Predictions of a model fitted to DFT for known or invented materials (not calculations):

With ML-r2SCAN, we obtain for monoclinic tungsten boride W4B (No. 11) a volume of 13.7 Å³/atom.
Calculations on cubic sodium potassium chloride Na6KCl8 (No. 225) with ML-r2SCAN yield a volume of 25.0 Å³/atom.
With ML-r²SCAN+rVV10, we obtain for tetragonal strontium lanthanum aluminum nitride SrLa2AlN (No. 123) a volume of 26.9 Å³/atom.
Calculations on Ba8Sr15ZrO32 (P42/nmc) with ML-r2SCAN yield a volume of 17.3 Å³/atom.